Properties predicted by machine learning for possibly hypothetical materials (not first-principles results)

Zr2CuNi6Pt3 (space group No. 65) by ML-DFT (r2SCAN) -> dielectric loss factor ε″ at 633 nm wavelength 30.8
Mg12V2Ag4Bi3 (space group No. 123) by ML-DFT (r2SCAN) -> dielectric loss factor ε″ at 633 nm wavelength 25.9
Mn3FeNi6 (space group P4/mmm) by ML-DFT (r2SCAN) -> dielectric loss factor ε″ at 633 nm wavelength 26.5
Y5Ni2Ga (space group No. 140) by ML-DFT (r2SCAN) -> dielectric loss factor ε″ at 633 nm wavelength 17.4
CrNi3Ir (space group No. 11) by ML-DFT (r2SCAN) -> dielectric loss factor ε″ at 633 nm wavelength 31.2
La2PtAg3 (space group No. 25) by ML-DFT (r2SCAN) -> dielectric loss factor ε″ at 633 nm wavelength 9.2
Nb3SeS3 (space group No. 11) by ML-r2SCAN+rVV10 -> dielectric loss factor ε″ at 633 nm wavelength 13.4
SrY8ZnPt6 (space group Pm) by ML-DFT (r2SCAN) -> dielectric loss factor ε″ at 633 nm wavelength 14.3
Ca2LaS3 (space group No. 155) by ML-DFT (r2SCAN) -> dielectric loss factor ε″ at 633 nm wavelength 1.4
HfVRh (space group Imma) by ML-DFT (r2SCAN) -> dielectric loss factor ε″ at 633 nm wavelength 32.4
Sr2PtCu3In4 (space group No. 115) by ML-DFT (r2SCAN) -> dielectric loss factor ε″ at 633 nm wavelength 11.6
ReOSe (space group No. 129) by ML-DFT (r2SCAN) -> dielectric loss factor ε″ at 633 nm wavelength 10.3